These calculated values have been blurred a little, so none is exact.

The approximate DFT (r2SCAN) value of the Ea for diffusion for In migration by the vacancy mechanism in Ni (Fm-3m, fcc, on Ni's site, paired with a vacancy of Ni) is 2.9 eV.
Using approximate DFT (r2SCAN), we find that the Ea for diffusion for vacancy-assisted diffusion of substitutional Ge on Ir sites in Ir (Fm-3m, fcc) is about 3.94 eV.
In the case of Co migration by the vacancy mechanism in Pt (Fm-3m, fcc, on Pt's site, paired with a vacancy of Pt) (remark: In r2SCAN the guest polarises the host, so that the supercell has 24 Bohr magnetons at the lowest form, and 20 at the saddle; The program warned of saddle_point at the lowest form or on the highest hop, so an electronic state may not be the lowest), the Ea for diffusion from approximate DFT (r2SCAN) is about 1.5 eV.
The short answer is that the approximate DFT (r2SCAN) Ea for diffusion for vacancy-assisted diffusion of substitutional Ru on Cu sites in Cu (Fm-3m, fcc) is 2.45 eV.
The entry for Cu migration by the vacancy mechanism in Mo (Im-3m, bcc, on Mo's site, paired with a vacancy of Mo) records the approximate DFT (r2SCAN) Ea for diffusion as about 4.3 eV.
For vacancy-assisted diffusion of substitutional Ta on Al sites in Al (Fm-3m, fcc), we find the approximate DFT (r2SCAN) Ea for diffusion to be 3.64 eV.
This section concerns vacancy-assisted diffusion of substitutional W on Ni sites in Ni (Fm-3m, fcc), whose Ea for diffusion in approximate DFT (r2SCAN) is about 3.0 eV.
The Ea for diffusion for vacancy-assisted diffusion of substitutional Nb on W sites in W (Im-3m, bcc), according to approximate DFT (r2SCAN), is 5.6 eV.
Method: approximate DFT (r2SCAN); property: Ea for diffusion; structure: Ta migration by the vacancy mechanism in Ru (P63/mmc, hcp, on Ru's site, paired with a vacancy of Ru); value: about 5.32 eV.
Property: Ea for diffusion; system: Zn migration by the vacancy mechanism in Ti (P63/mmc, hcp, on Ti's site, paired with a vacancy of Ti); approximate DFT (r2SCAN) value: 2.71 eV.
The approximate DFT (r2SCAN) functional places the Ea for diffusion for vacancy-assisted diffusion of substitutional Mg on Ni sites in Ni (Fm-3m, fcc) at 2.6 eV.
Here the Ea for diffusion for Ta migration by the vacancy mechanism in Ni (Fm-3m, fcc, on Ni's site, paired with a vacancy of Ni) is given by approximate DFT (r2SCAN) as 2.35 eV.
